Surrogate-model predictions

At the surrogate HSE06 level, a nearest-neighbor Hf_Si–S_O pair in alpha-quartz O2Si shows a binding energy (positive if they attract) (Hf_Si(0) + S_O(+2) + h⁺ → Hf_Si–S_O(+3)) of 2.34 eV. According to ML-estimated HSE06, a nearest-neighbor O_Si–N_i pair in Si-I has a binding energy (positive if they attract) (O_Si(0) + N_i(0) → O_Si–N_i(0)) of 2.39 eV. At the ML-HSE06 level, a nearest-neighbor Ba_Sn–v_O pair in rutile O2Sn (P42/mnm) shows a binding energy (positive if they attract) (Ba_Sn(0) + v_O(+2) → Ba_Sn–v_O(+2)) of 1.61 eV. At the surrogate HSE06 level, W migration by the interstitial mechanism in InGaAs2 (P-4m2) (ordered zinc-blende, charge 0) shows a migration barrier of 0.88 eV. According to surrogate HSE06, P on O's site next to interstitial H in rhombohedral LaAlO3 (R-3c) has a binding energy (positive if they attract) (P_O(-1) + H_i(-1) → P_O–H_i(-2)) of 0.17 eV. At the ML-predicted HSE06 level, a nearest-neighbor C_Ga–F_N pair in wurtzite GaN (P63mc) shows a binding energy (positive if they attract) (C_Ga(+1) + F_N(+2) → C_Ga–F_N(+3)) of 0.68 eV. According to ML-HSE06, Sn on Al's site next to W on Al's site in wurtzite AlN (P63mc) has a binding energy (positive if they attract) (Sn_Al(0) + W_Al(0) → Sn_Al–W_Al(0)) of 0.96 eV. At the ML-predicted HSE06 level, a nearest-neighbor B_Ge–Lu_Ge pair in zinc-blende GeSi (an ordered alloy) (remark: shallow levels aren't counted) shows a transition level above valence band (-1/-2) of 0.64 eV.